Machine-learning estimates, not calculations

{"formula": "diamond-cubic Ge", "case": "complex of a fluorine interstitial and a carbon interstitial", "xc": "estimated HSE", "Eb (neutral defects, positive if bound) [eV]": 1.43}
{"formula": "hexagonal BN", "case": "complex of a chlorine interstitial and sodium incorporated on the boron sublattice", "xc": "ML-predicted HSE", "Eb (Fermi energy at the conduction band edge, positive if bound) [eV]": 0.12}
{"formula": "diamond cubic Si", "sg": "Fd-3m", "case": "Se on Si's site next to interstitial F", "xc": "ML-estimated HSE", "Eb (Fermi energy at the valence band edge, positive if bound) [eV]": 0.05}
{"formula": "monoclinic HfO2", "sg": "#14", "case": "complex of phosphorus incorporated on the hafnium sublattice and boron incorporated on the hafnium sublattice", "xc": "surrogate HSE", "Eb (neutral defects, positive if bound) [eV]": 4.28}
{"formula": "monoclinic ZrO2", "sg": "P21/c", "case": "Ba on Zr's site next to Mn on Zr's site", "xc": "ML-predicted HSE", "Eb (Ba_Zr^1- + Mn_Zr^0 -> (Ba_Zr–Mn_Zr)^1-, positive if bound) [eV]": 1.04}
{"formula": "monoclinic Ga2O3", "case": "complex of silicon incorporated on the gallium sublattice and niobium incorporated on the gallium sublattice", "xc": "ML-estimated HSE", "Eb (Nb_Ga^2+ + Si_Ga^1+ -> (Nb_Ga–Si_Ga)^3+, positive if bound) [eV]": -0.5}
{"formula": "HfZrO4", "sg": "#7", "case": "complex of lanthanum incorporated on the zirconium sublattice and calcium incorporated on the hafnium sublattice, alloy with ordered site occupancy", "xc": "ML-HSE", "Eb (Ca_Hf^0 + La_Zr^0 -> (Ca_Hf–La_Zr)^0, positive if bound) [eV]": 0.67}
{"formula": "wurtzite GaN", "sg": "#186", "case": "complex of strontium incorporated on the gallium sublattice and cadmium incorporated on the gallium sublattice", "xc": "estimated HSE", "Eb (Cd_Ga^1- + Sr_Ga^0 -> (Cd_Ga–Sr_Ga)^1-, positive if bound) [eV]": 0.28}
{"formula": "2H-WS2", "sg": "#194", "case": "complex of a manganese interstitial and a chromium interstitial", "xc": "estimated HSE", "Eb (Cr_i^1+ + Mn_i^2+ -> (Cr_i–Mn_i)^3+, positive if bound) [eV]": -0.33}
{"formula": "alpha-Al2O3", "sg": "R-3c", "case": "Ga on Al's site next to interstitial N", "xc": "surrogate HSE", "Eb (Ga_Al^0 + N_i^1+ -> (Ga_Al–N_i)^1+, positive if bound) [eV]": 0.15}
{"formula": "zinc-blende CdTe", "sg": "F-43m", "case": "interstitial Cl next to interstitial K", "xc": "ML-HSE", "Eb (neutral defects, positive if bound) [eV]": 1.51}
{"formula": "wurtzite AlN", "sg": "P63mc", "case": "Re on Al's site next to W on Al's site", "xc": "ML-HSE", "Eb (Re_Al^2+ + W_Al^2+ -> (Re_Al–W_Al)^4+, positive if bound) [eV]": -1.78}
{"formula": "C", "sg": "Fd-3m", "case": "Ga on C's site next to interstitial Na", "xc": "ML-estimated HSE", "Eb (Fermi energy at the valence band edge, positive if bound) [eV]": 0.76}
{"formula": "InGaZnO4", "sg": "#10", "case": "complex of yttrium incorporated on the zinc sublattice and titanium incorporated on the gallium sublattice, alloy with ordered site occupancy", "xc": "ML-HSE", "Eb (Ti_Ga^1+ + Y_Zn^1+ -> (Ti_Ga–Y_Zn)^2+, positive if bound) [eV]": -0.18}
{"formula": "beta-Si3N4", "sg": "#176", "case": "complex of tin incorporated on the silicon sublattice and tin incorporated on the silicon sublattice", "xc": "ML-predicted HSE", "Eb (Sn_Si^0 + Sn_Si^0 -> (Sn_Si–Sn_Si)^0, positive if bound) [eV]": -0.18}
{"formula": "4H-SiC", "case": "complex of a manganese interstitial and lithium incorporated on the carbon sublattice", "xc": "surrogate HSE", "Eb (Li_C^2- + Mn_i^1+ -> (Li_C–Mn_i)^1-, positive if bound) [eV]": 3.14}
{"formula": "bixbyite In2O3", "case": "complex of chlorine incorporated on the oxygen sublattice and beryllium incorporated on the indium sublattice", "xc": "surrogate HSE", "Eb (Be_In^1+ + Cl_O^1+ -> (Be_In–Cl_O)^2+, positive if bound) [eV]": 0.54}
{"formula": "Cu2O", "sg": "Pn-3m", "case": "As on O's site next to Mg on Cu's site", "xc": "ML-HSE", "Eb (Fermi energy at the valence band edge, positive if bound) [eV]": 0.15}
{"formula": "2H-MoS2", "case": "complex of zirconium incorporated on the molybdenum sublattice and phosphorus incorporated on the sulfur sublattice", "xc": "estimated HSE", "Eb (Fermi energy at the conduction band edge, positive if bound) [eV]": -1.15}
{"formula": "HfSiO4", "sg": "I41/amd", "case": "Sr on Hf's site next to W on Hf's site", "xc": "ML-predicted HSE", "Eb (Fermi energy at the valence band edge, positive if bound) [eV]": -0.36}
{"formula": "zinc-blende SiGe", "sg": "F-43m", "case": "Bi on Ge's site next to Ga on Ge's site, an ordered alloy", "xc": "surrogate HSE", "Eb (Bi_Ge^1+ + Ga_Ge^1- -> (Bi_Ge–Ga_Ge)^0, positive if bound) [eV]": 0.32}
{"formula": "tetragonal SrTiO3", "sg": "I4/mcm", "case": "As on Ti's site next to interstitial H", "xc": "ML-predicted HSE", "Eb (Fermi level at the host's own trapped hole's level, positive if bound) [eV]": 0.04}
{"formula": "low quartz (SiO2)", "case": "complex of a potassium interstitial and a silicon-site vacancy", "xc": "surrogate HSE", "Eb (neutral defects, positive if bound) [eV]": 6.55}
{"formula": "CaF2", "sg": "Fm-3m", "case": "Ag on Ca's site next to interstitial vanadium (V, which isn't a vacancy)", "xc": "ML-estimated HSE", "Eb (Ag_Ca^1- + vanadium_i^1+ -> (Ag_Ca–vanadium_i)^0, positive if bound) [eV]": 1.12}